At the ML-r²SCAN with HSE06 band edges level, Mg on Cu's site in CuBSe2 in I-42d (in the growth that favours it most) (remark: further charges may be stable) shows an E_form (EF at midgap) of 1.93 eV.
At the ML-r²SCAN with HSE06 band edges level, Niᵢ in orthorhombic FeNi₂O₃ in Immm, No. 71 (in the growth that favours it most) (remark: further charges may be stable) shows an E_form (EF at midgap) of 4.55 eV.